Estimates for ideal, clean interfaces

ML-r²SCAN+rVV10 run on Tl(0001) on V-ended V3Si(001) (A15 structure) (remark: this method has passed no lab check, and failed one on pairs that react) finished: work of separation = 1.84 J/m²
ML-r²SCAN+rVV10 run on NbGa₃(001) on top of Ba₃SnO(100) finished: work of separation = 1.69 J/m²
ML-r²SCAN+rVV10 run on TiSi₂(010) [Fddd] on top of LiGa(110) finished: work of separation = 1.76 J/m²
ML-r²SCAN+rVV10 run on YNi₂(111) on top of Nd(0001) finished: work of separation = 2.38 J/m²